Machine-learning estimates, not calculations

crystalline InGaZnO4, with Ga and Zn ordered in rows, complex of Al on the Zn site and a Ge_In substitution
functional: ML-estimated HSE06
fixed-charge binding energy for Al_Zn(+1) + Ge_In(+1) → Al_Zn–Ge_In(+2): -0.31 eV

zinc-blende AlAs, first-neighbour pair formed by the Al monovacancy and a single Ca atom replacing Al
functional: ML-predicted HSE06
energy released by the reaction Ca_Al(-1) + v_Al(-2) → Ca_Al–v_Al(-3): -0.17 eV

wurtzite AlN, complex of iron substituting for aluminum and titanium replacing an aluminum atom
functional: estimated HSE06
E_B (neutral): 1.01 eV

4H-SiC, Se_Si-F_i complex
functional: estimated HSE06
energy gain upon Se_Si(+1) + F_i(-1) → Se_Si–F_i(0): 0.89 eV

zircon-type HfSiO4, nearest-neighbour configuration of the Fe_i defect and a single Si vacancy
functional: ML-predicted HSE06
binding energy (positive if they attract) (v_Si(0) + Fe_i(+3) → v_Si–Fe_i(+3)): 3.36 eV

ferroelectric orthorhombic hafnium(IV) oxide, O self-interstitial neighboring a vanadium interstitial defect
functional: surrogate HSE06
binding energy (positive if they attract) (O_i(-2) + vanadium_i(-3) → O_i–vanadium_i(-5)): -0.08 eV

hexagonal La2O3, Ga atom occupying a La site beside substitutional Be on the La sublattice
functional: surrogate HSE06
binding energy when E_F lies at mid-gap: 0.35 eV

rutile SnO2, P-on-Sn substitution next to Cu occupying one Sn site
functional: ML-estimated HSE06
energy released by the reaction Cu_Sn(-1) + P_Sn(+1) → Cu_Sn–P_Sn(0): 1.09 eV